Approximate values from a learned model for real and hypothetical materials.

formula, space group, case, theory, remark, result
tetragonal Y3Ni4B4C3 (001), "I4/mmm, no. 139", -, an ML model of the study of adsorption in HSE06+D4 (starting from r2SCAN's structures), -, energy change on hydrogen adsorption using the HSE06 hybrid functional with Grimme's D4 dispersion -0.51 eV
orthorhombic Rb2CeNi3S6, "Fmmm, no. 69", Rb vacancy (VRb), ML-r2SCAN with HSE06 band edges, further charges may be stable, charge-state transition level (0/+) referenced to the VBM 0.28 eV
Sn(100) on C-ended Ti3AlC(111) (antiperovskite structure), -, -, ML-r2SCAN+rVV10, this method failed a lab check, work of interfacial separation per unit area 2.23 J/m^2
orthorhombic Sn2VO4 (001), "Imma, no. 74", -, ML-r²SCAN, -, VBM depth below vacuum 4.21 eV
amorphous 58.5SiO2–35.1MgO–6.4Ta2O5 (mol%), -, -, ML-r²SCAN, a learned potential made the glass, formation energy -2.92 eV per atom
Nb3V/HfSiO4 interface, -, -, ML-r²SCAN, a learned potential made the glass; this method failed a lab check, metal gate effective work function 4.07 eV
Mo3Pd/SiO2 interface, -, -, ML-r²SCAN, a learned potential made the glass, ideal work of separation with unrelaxed surfaces 1.04 J/m^2
Ni8CuB2, Pmmm, -, ML-r²SCAN, -, ΔEf -0.11 eV per atom